Machine-learning estimates for possibly hypothetical materials (not calculations)

Compound	Space group	Method	Result
Al3Pd4Mn	Cm, No. 8	ML-r2SCAN	resistivity times mean free path along worst axis 17.9 ×10⁻¹⁶ Ω m²
Cs3V2Cl9	P63/mmc	ML-r²SCAN+U+rVV10 and HSE06	total infrared intensity 1905 km/mol
In3MoNb12	R3m, No. 160	ML-r2SCAN	daylight through a 10 nm film 17.0 %
Au2BaGeSe3Te	P1, No. 1	ML-r²SCAN+rVV10 shifted to the HSE06 gap	direct absorption at 589 nm 3.8 per μm